These calculated values have been blurred a little, so none is exact

Q: What does approximate hybrid DFT (HSE06) give for the vacancy-F pair (V_O–F_O) in polar orthorhombic HfO2 (space group Pca2_1, #29)?
A: The transition level above valence band (0/-1) is 5.68 eV.

Q: What does approximate hybrid DFT (HSE06) give for the Al-Al pair (Al_Zr–Al_Zr) in monoclinic ZrO2 (space group P2_1/c, #14)?
A: The binding energy (positive if they attract) (Al_Zr(0) + Al_Zr(0) → Al_Zr–Al_Zr(0)) is 1.58 eV.

Task: estimate the approximate hybrid DFT (HSE06) result for a N interstitial in hexagonal GaN.
Answer: transition level above valence band (+1/0) 2.34 eV

Task: estimate the approximate hybrid DFT (HSE06) result for the H-Ta pair (H_i–Ta_Hf) in ordered Hf0.5Zr0.5O2 (space group Pc, #7) (ordered alloy phase) (remark: some electrons of Ta_Hf–H_i(-6) may be the host's own; Ta_Hf–H_i(-6) may not be converged; the host may rearrange around Ta_Hf–H_i(-6); Ta_Hf(-5) may not be converged).
Answer: binding energy (positive if they attract) (Ta_Hf(-5) + H_i(-1) → Ta_Hf–H_i(-6)) 0.16 eV